La4AgAsS2 (space group P2/m)
functional: ML-r2SCAN+rVV10
stiffness coefficient c66: 31 GPa

Sr2DyZrSc2Cu4 (space group P4/mmm)
functional: ML-r2SCAN meta-GGA
stiffness coefficient c66: 29 GPa

ScLu3N4 (space group Cm)
functional: ML-r2SCAN meta-GGA
stiffness coefficient c66: 126 GPa

AuBiSe (space group C2/c)
functional: ML-r2SCAN+rVV10
stiffness coefficient c66: 19 GPa

HfTaNb2C3N (space group P4/mmm)
functional: ML-r2SCAN meta-GGA
stiffness coefficient c66: 216 GPa

TiV5C3 (space group C2/m)
functional: ML-r2SCAN+rVV10
stiffness coefficient c66: 122 GPa

Tl4TiO4 (space group I41/a)
functional: ML-r2SCAN meta-GGA
stiffness coefficient c66: 12 GPa

Sc3AuAg2 (space group P4/mmm)
functional: ML-r2SCAN meta-GGA
stiffness coefficient c66: 48 GPa

Y2Pd3GaV4 (space group P-4m2)
functional: ML-r2SCAN meta-GGA
stiffness coefficient c66: 43 GPa

Eu3In2P4 (space group Pnnm)
functional: ML-r2SCAN+rVV10
stiffness coefficient c66: 35 GPa

Zr4TaB4 (space group I4/m)
functional: ML-r2SCAN meta-GGA
stiffness coefficient c66: 134 GPa

AgCuSbS4 (space group Imma)
functional: ML-r2SCAN+rVV10
stiffness coefficient c66: 12 GPa

BaGeP2 (space group P41212)
functional: ML-r2SCAN+rVV10
stiffness coefficient c66: 28 GPa

SrZnSb2 (space group P21/m)
functional: ML-r2SCAN meta-GGA
stiffness coefficient c66: 27 GPa

CrIrAs2 (space group Pmn21)
functional: ML-r2SCAN meta-GGA
stiffness coefficient c66: 84 GPa

Mg2Sc2Zn (space group Immm)
functional: ML-r2SCAN meta-GGA
stiffness coefficient c66: 48 GPa

Si4Ag5Pt6 (space group P2/m)
functional: ML-r2SCAN meta-GGA
stiffness coefficient c66: 51 GPa

NiIr5B4 (space group C2/m)
functional: ML-r2SCAN meta-GGA
stiffness coefficient c66: 130 GPa

KLiMnO2 (space group C2/m)
functional: ML-r2SCAN+U
stiffness coefficient c66: 29 GPa

MgNi3Al2 (space group P4/mmm)
functional: ML-r2SCAN meta-GGA
stiffness coefficient c66: 113 GPa

MgPdTiSe4 (space group Cm)
functional: ML-r2SCAN meta-GGA
stiffness coefficient c66: 15 GPa

AlCo10Cu2Ge3 (space group I4/mmm)
functional: ML-r2SCAN meta-GGA
stiffness coefficient c66: 52 GPa

Y7Ir2Te2 (space group Imm2)
functional: ML-r2SCAN meta-GGA
stiffness coefficient c66: 44 GPa

AcTeSn (space group Cmcm)
functional: ML-r2SCAN meta-GGA
stiffness coefficient c66: 24 GPa

BaPt2P2 (space group P4/nmm)
functional: ML-r2SCAN meta-GGA
stiffness coefficient c66: 28 GPa

Y2P3ScSi4 (space group P-4m2)
functional: ML-r2SCAN meta-GGA
stiffness coefficient c66: 61 GPa

Th3Hg2C (space group Pmmn)
functional: ML-r2SCAN meta-GGA
stiffness coefficient c66: 33 GPa

ScPd4Au (space group Cmmm)
functional: ML-r2SCAN meta-GGA
stiffness coefficient c66: 82 GPa

C14H6CoAuN2O8 (space group I41/a)
functional: ML-r2SCAN+rVV10
stiffness coefficient c66: 9 GPa

YNi2PtB (space group Imma)
functional: ML-r2SCAN meta-GGA
stiffness coefficient c66: 60 GPa

LaMgGe (space group Cmcm)
functional: ML-r2SCAN meta-GGA
stiffness coefficient c66: 52 GPa

Zn2BiO2 (space group I4/mmm)
functional: ML-r2SCAN meta-GGA
stiffness coefficient c66: 47 GPa